These calculated values have been blurred a little, so none is exact.

The short answer is that the approximate HSE06 (Ansatz, on a learned potential's structure, coarse mesh) segregation energy per defect for a (21-30) grain boundary in Ru with O in hole 1 and O in hole 2 is about -2.1 eV.
Note that the approximate DFT-HSE06 transition level below conduction band (+5/+3) for a Ga dopant on a Hf site neighboring a C dopant on an O site in HfZrO4 (No. 7, ordered alloy) (remark: the host may rearrange around C_O–Ga_Hf(+5); C_O–Ga_Hf(+5) may not be converged) is 3.18 eV.
For the binding energy (positive if they attract) (between neutral defects) for a Ga vacancy defect neighboring a Li dopant on a Zn site in InGaZnO4 (No. 10, ordered alloy) (remark: Li_Zn–v_Ga(0) can rearrange into a lower defect; Li_Zn–v_Ga can rearrange into a lower defect; the host may rearrange around v_Ga(0); v_Ga can rearrange into a lower defect), the approximate DFT-HSE06 value is about 1.1 eV.
Our approximate DFT-HSE06 estimate of the binding energy (positive if they attract) (between neutral defects) for a Nb dopant on a Ti site neighboring a F dopant on an O site in anatase TiO2 is about -0.1 eV.
With exchange and correlation described by approximate DFT-HSE06, the partition energy (inside Si0.5Ge0.5 less inside Si) for Bi incorporated on Ge or Si sites at the boundary between the Si0.5Ge0.5 layer and the underlying Si(001) (areal density 1.69 × 10¹⁴ cm⁻²) (remark: the alloy is an ordered stand-in) is 0.0 eV.
Estimated binding energy (positive if they attract) (Sn_Si(0) + v_Si(0) → Sn_Si–v_Si(0)) for a Si vacancy defect neighboring a Sn dopant on a Si site in α-quartz SiO2 (remark: Sn_Si–v_Si(0) may not be converged; Sn_Si–v_Si can rearrange into a lower defect) (approximate DFT-HSE06): about 1.2 eV.
For a system consisting of a ZrRu/3C-SiC(110) stack (remark: this method failed its lab check), the approximate r2SCAN with HSE06 band edges electron barrier is -0.10 eV.
With approximate DFT-HSE06, the transition level above valence band (+1/0) for Be on Ga's site next to Ca on Ga's site in beta-Ga2O3 (C2/m) (remark: the host may rearrange around Be_Ga–Ca_Ga(+1)) is about 0.17 eV.
For H migration by the interstitial mechanism in GaSb (F-43m, zinc-blende, charge -1), we find the approximate DFT-r2SCAN migration barrier (in all three dimensions) to be about 0.9 eV.
In approximate DFT-HSE06, the binding energy (positive if they attract) (between neutral defects) associated with an O vacancy defect neighboring a N dopant on an O site in rhombohedral LaAlO3 is about 2.51 eV.
